| Compound | Space group | Method | Remark | Result |
|---|---|---|---|---|
| Cr8Mn | I4/mmm | ML-DFT-r2SCAN | - | bare plasma frequency ωpl 2.21 eV |
| Ac2SiF2 | P-3m1 | ML-r2SCAN+rVV10 | - | effective mass of holes 1.53 m₀ |
| Ce2Y12ThCu10Bi5 (101) surface | Pmmm | ML-r2SCAN+rVV10 | - | vacuum work function 3.32 eV |
| RbAlTaSi2N5 | P3m1 | ML-r2SCAN+rVV10 | - | E_f -1.20 eV/atom |
| GaN(10-10) covered by LaCo5 | - | ML-DFT-r2SCAN | - | interfacial energy σ 1.05 J/m² |
| Hg0.375Mg0.625Se0.0625Te0.9375/Zn0.25Mg0.75Te on CdTe(001) | - | ML-HSE06 with spin–orbit coupling | this method failed a lab check | valence band offset ΔEv (positive if lower in Zn0.25Mg0.75Te) 0.25 eV |
| Ru2MnAuPt4 | P4mm | ML-DFT-r2SCAN | - | estimated band gap 0.00 eV |
| BiCaO2I | P4mm | ML-r2SCAN+D4 | - | bulk modulus 40.2 GPa |
| SrZnTi2O6 | C2/c | ML-DFT-r2SCAN | - | low-frequency dielectric constant 11.9 |
| amorphous Ti62Nb22Mg16 | - | ML-DFT-r2SCAN | a learned potential made the glass | formation energy per atom (E_form) 0.19 eV/atom |
| amorphous Ca0.7Si0.3O1.3 on Ge | - | ML-r2SCAN with hybrid band edges | a learned potential made the glass; this method failed a lab check | conduction band offset (Ca0.7Si0.3O1.3 relative to Ge) 2.91 eV |
| InP/InxAl1−xAs (x = 0.5) heterostructure, coherently strained to (001)-oriented GaSb | - | ML-HSE06 with spin–orbit coupling | this method failed a lab check | valence band offset ΔEv (positive if lower in In0.5Al0.5As) -0.14 eV |